Surrogate-model predictions

- film of CaZrO<sub>3</sub>(001) (Pnma) on GaSe(0001) (P6<sub>3</sub>/mmc): ML-predicted r²SCAN+rVV10 interfacial work of separation 0.3 J m⁻²
- Zn(0001) on FeB-type TiB(101): ML-predicted r²SCAN+rVV10 (remark: this method has passed no lab check, and failed one on pairs that react) interfacial work of separation 2.4 J m⁻²
- P-3m1 TiSe2(0001) on P63/mmc Mg(0001): ML-predicted r²SCAN+rVV10 interfacial work of separation 1 J m⁻²
- Ir(111) on M′-fergusonite-type YTaO<sub>4</sub>(−111): ML-predicted r²SCAN+rVV10 (remark: this method failed a lab check: a work of adhesion's change between two substrates) interfacial work of separation 1.3 J m⁻²
- film of NbRu(101) (P4/mmm) on PtCoO<sub>2</sub>(0001) (R-3m): ML-predicted r²SCAN+rVV10 interfacial work of separation 6.6 J m⁻²
- film of NbTe<sub>2</sub>(20-1) (C2/m) on TiSi(210) (Pnma): ML-predicted r²SCAN+rVV10 interfacial work of separation 0.8 J m⁻²
- P6/mmm CoSn(10-10) on Pnma CsPbBr3(010): ML-predicted r²SCAN+rVV10 (remark: this method failed a lab check: work of separation) interfacial work of separation 0.8 J m⁻²
- film of CuBS<sub>2</sub>(110) (I-42d) on LiH(100) (Fm-3m): ML-predicted r²SCAN+rVV10 interfacial work of separation 0.4 J m⁻²
- film of ScNiBi(110) (F-43m) on Zn<sub>2</sub>SnO<sub>4</sub>(100) (Imma) [spinel (110)]: ML-predicted r²SCAN+rVV10 interfacial work of separation 2.2 J m⁻²
- film of RuB<sub>2</sub>(110) (Pmmn) on LaCuO<sub>3</sub>(10-14) (R-3c): ML-predicted r²SCAN+rVV10 interfacial work of separation 4.5 J m⁻²
- film of PdCoO<sub>2</sub>(0001) (R-3m) on YH<sub>2</sub>(111) (Fm-3m): ML-predicted r²SCAN+rVV10 interfacial work of separation 4.8 J m⁻²
- Au(001) on NaTaO3(001) (orthorhombic perovskite structure): ML-predicted r²SCAN+rVV10 (remark: this method failed a lab check: a work of adhesion's change between two substrates) interfacial work of separation 0.7 J m⁻²
- film of Mo<sub>5</sub>Ge<sub>3</sub>(110) (I4/mcm) on BaAg<sub>5</sub>(0001) (P6/mmm): ML-predicted r²SCAN+rVV10 interfacial work of separation 2.2 J m⁻²
- Tl(0001) on Y-terminated aluminium diboride-type YB<sub>2</sub>(11−21): ML-predicted r²SCAN+rVV10 (remark: this method has passed no lab check, and failed one on pairs that react) interfacial work of separation 1.3 J m⁻²
- film of SrTe(100) (Fm-3m) on BaZrO<sub>3</sub>(100) (Pm-3m): ML-predicted r²SCAN+rVV10 interfacial work of separation 0.7 J m⁻²
- film of V<sub>8</sub>N(100) (P4<sub>2</sub>/mnm) on LuS(100) (Fm-3m): ML-predicted r²SCAN+rVV10 interfacial work of separation 2.6 J m⁻²
- film of Tc(10-10) (P6<sub>3</sub>/mmc) on Nb<sub>6</sub>C<sub>5</sub>(110) (C2/m): ML-predicted r²SCAN+rVV10 interfacial work of separation 4.9 J m⁻²
- film of NbB(010) (Cmcm) on Ni<sub>3</sub>B(001) (Pnma): ML-predicted r²SCAN+rVV10 interfacial work of separation 5.4 J m⁻²
- film of HfN(100) (Fm-3m) on Dy(10-10) (P6<sub>3</sub>/mmc): ML-predicted r²SCAN+rVV10 interfacial work of separation 2.3 J m⁻²
- film of YNi<sub>2</sub>(111) (Fd-3m) on LaPd<sub>3</sub>(110) (Pm-3m): ML-predicted r²SCAN+rVV10 interfacial work of separation 3.4 J m⁻²
- film of NaBr(110) (Fm-3m) on AgInS<sub>2</sub>(101) (I-42d): ML-predicted r²SCAN+rVV10 interfacial work of separation 0.4 J m⁻²
- film of CoSn(10-10) (P6/mmm) on FeB(001) (Pnma): ML-predicted r²SCAN+rVV10 interfacial work of separation 3.1 J m⁻²
- film of Fe(111) (Im-3m) on Pt<sub>2</sub>B(0001) (P6<sub>3</sub>/mmc): ML-predicted r²SCAN+rVV10 interfacial work of separation 3.6 J m⁻²
- I4/mcm Ta2Si(211) on R-3m NaTmS2(10-14): ML-predicted r²SCAN+rVV10 (remark: this method failed a lab check: work of separation) interfacial work of separation 1.4 J m⁻²